Machine-learning estimates, not calculations

| Formula | Method | Remark | Work of separation [J/m²] |
|---|---|---|---|
| TiAl (101) on top of TaN (11−20) (ε-TaN structure) | estimated r2SCAN+rVV10 | this method has passed no lab check, and failed one on pairs that react | 3.06 |
| hexagonal TaSi2 (0001)/tetragonal SrNb4O6 (001) junction | estimated r2SCAN+rVV10 | - | 1.79 |
| Fm-3m Cs2GeF6(110) on P-3m1 Mg3Nb6O11(11-20) | estimated r2SCAN+rVV10 | - | 0.88 |
| orthorhombic Ni3B (001)/CrB-type TaB (010) junction | estimated r2SCAN+rVV10 | - | 5.77 |
| fcc Cu (110)/orthorhombic LaAsTe (001) junction | estimated r2SCAN+rVV10 | this method failed a lab check: work of separation | 1.71 |
| tetragonal CrO2 (101)/cubic YIr2 (110) junction | estimated r2SCAN+rVV10 | - | 3.23 |
| Fd-3m LuRh2(111) on Fd-3m TiW(100) [bcc (100)] | estimated r2SCAN+rVV10 | - | 5 |
| cubic ScPd3 (110)/cubic InSb (110) junction | estimated r2SCAN+rVV10 | this method failed a lab check: work of separation | 2.27 |
| α-SrUO4 (01-12)/trigonal CaI2 (0001) junction | estimated r2SCAN+rVV10 | - | 0.23 |
| Pt (111) on top of MoB2 (10−14) (rhombohedral MoB2 structure) | estimated r2SCAN+rVV10 | this method has passed no lab check, and failed one on pairs that react | 4.01 |
| Fm-3m ZrC(100) on Fm-3m Rb2SnCl6(100) | estimated r2SCAN+rVV10 | this method failed a lab check: work of separation | 0.24 |
| trigonal NiTe2 (0001)/monoclinic MoO2 (10-1) junction | estimated r2SCAN+rVV10 | - | 0.35 |